These calculated values have been blurred a little, so none is exact

## monoclinic HfO2, yttrium substituting for hafnium beside a sulfur atom occupying an oxygen site
approximate HSE06 results
remark: a level of S_O–Y_Hf may be missing
transition level above valence band (+3/+1): 1.75 eV

## Hf0.5Zr0.5O2 in hafnia's polar orthorhombic form, with Hf and Zr in alternate (001) planes, nearest-neighbour pair of the W-on-Hf substitution and substitutional Y on the Zr site
approximate HSE06 results
remark: some electrons of W_Hf–Y_Zr(-4) may be the host's own
ε(-3/-4) referenced to the valence band edge: 5.37 eV

## α-Al2O3 (R-3c), La on Al's site next to interstitial Cu
approximate HSE06 results
remark: La_Al–Cu_i(+2) is lower with its parts further apart
transition level above valence band (+3/+2): 1.07 eV